Estimated by a model fitted to DFT

NaCl-type NdS(100) on top of MoSi2-type TaNi2(001) | ML-estimated r²SCAN+rVV10 | W_sep: 2.12 J m⁻²
perovskite Ti3AlN(111) on top of cubic CoSi2(111) | ML-estimated r²SCAN+rVV10 | W_sep: 3.86 J m⁻²